InSe (Pnnm), Ni on In's site
functional: ML-r2SCAN with HSE06 band edges
remark: further charges may be stable
transition level ε(+1/0) measured from the VBM: 0.1 eV

Fe1 Na4 O8 (P31c, no. 159)
functional: ML-r²SCAN
me*: 8 mₑ

glassy Mo3W
functional: ML-r²SCAN
remark: a learned potential made the glass
formation energy: 0.4 eV/atom

junction between In0.5625Al0.4375As0.8125P0.1875 and Al0.875Ga0.125As0.9375Sb0.0625, coherently strained to (110)-oriented GaAs
functional: ML-HSE06 + spin-orbit coupling
remark: this method failed a lab check
conduction band lineup (Al0.875Ga0.125As0.9375Sb0.0625 measured from In0.5625Al0.4375As0.8125P0.1875): 0.1 eV

Ce1 Ge1 Mg1 O5 (C2, no. 5)
functional: ML-r²SCAN
ΔHf: -2.8 eV/atom

Ca5 Fe4 Hg1 O16 Ta1 Y1 (P-1, no. 2)
functional: ML-r2SCAN+U
B0: 152 GPa

Mn1 Se4 Zn3 (I-42m, no. 121), 300 K
functional: ML-r²SCAN
κL (isotopically pure): 14 W/(m·K)

Ag3 Na1 O6 Zr2 (P6_322, no. 182)
functional: ML-r²SCAN
estimated E_gap: 2.5 eV